This document contains no calculations or measurements, only machine-learned estimates of what each named method would give. Some random noise has been added.

The value we adopt for the ML-predicted r2SCAN impurity-modified work of separation of a layer of Sn(100) on a substrate of C-ended tungsten carbide-type WC(0001) with Si at 0.90 monolayer coverage sandwiched between them (remark: not checked against measurements) is 1.2 J/m2.
Next is the Pt(111)/SiO2(001) (α-cristobalite structure) junction incorporating N at a dose of 9.0e14 cm^-2 (remark: this method failed a lab check: a work of adhesion's change between two substrates), where ML-predicted r2SCAN+rVV10 puts the relaxed separation work (lower of the values for leaving the impurity on the film or on the substrate) at 0.83 J/m2.
The entry for Ag(111) in contact with molybdenum disilicide-type WSi2(001) across an interface containing 12.2 atoms/nm² of F (remark: not checked against measurements) records the ML-predicted r2SCAN relaxed separation work (lower of the values for leaving the impurity on the film or on the substrate) as 0.21 J/m².
The entry for Bi(0001) on ZrO2(001) (baddeleyite structure) with F at a dose of 7.5e14 cm^-2 where the two meet (remark: this method failed a lab check: a work of adhesion's change between two substrates) records the ML-predicted r2SCAN+rVV10 relaxed film-substrate work of separation as 1.2 J/m2.
Evaluating the relaxed work of separation (impurity left on the energetically preferred surface) for the CuPd(110)/IrO2(100) (rutile structure) stack with H at a coverage of 3/4 ML between the layers (remark: not checked against measurements) with ML-predicted r2SCAN gives 1.2 J/m².
Entry for Pd(111) deposited over B impurities at 5.2e14 cm⁻² on α-MoB-type MoB(112) (remark: not checked against measurements): ML-predicted r2SCAN relaxed work of separation (impurity left on the energetically preferred surface) = 2.84 J/m².
ML-predicted r2SCAN | Bi(0001) in contact with Ta2Si(101) (CuAl2 structure) across an interface containing P at an areal density of 4.9 nm^-2 (remark: not checked against measurements) | interfacial work of separation (both surfaces relaxed, impurity retained by the one that binds it more strongly) | about 0.3 J/m2
The ML-predicted r2SCAN functional places the relaxed work of adhesion for Nb(110) deposited over 6.5 atoms of B per square nanometre on Ti-ended Ti2AlN(0001) (211 MAX structure) (remark: not checked against measurements) at about 5.3 J/m².
We consider the In(101)/cubic perovskite-type SrMoO3(110) stack with C at a coverage of 2/3 ML between the layers (remark: this method has passed no lab check, and failed one on pairs that react), for which the ML-predicted r2SCAN+rVV10 interfacial work of separation is 1.0 J/m².
